Values estimated by a neural network.

1. La2Te5O13 in No. 2: ML-r²SCAN+rVV10 average electron effective mass 1.9 mₑ
2. K2CuNbS4 in No. 36: ML-r²SCAN+D4 bulk modulus B 21 GPa
3. Cs2Hg3S4 in Ibam: ML-DD-RSH-CAM with spin-orbit coupling estimated bandgap energy 3.5 eV
4. Ba2CoSbO6 in No. 12: ML-r²SCAN+U (remark: without LO-TO splitting) ω_max(Γ) 732 cm⁻¹